Estimates for ideal, clean interfaces

Calculations on I4/mmm In(110) on I4/mcm BaTe2(112) with ML-r2SCAN+rVV10 (remark: this method failed a lab check: work of separation) yield an interfacial work of separation of 0.75 J m-2. With ML-r2SCAN+rVV10, we obtain for FeB(110) [Pnma] on top of CuAlTe<sub>2</sub>(110) [I-42d] (remark: this method failed a lab check: work of separation) an interfacial work of separation of 1.38 J m-2.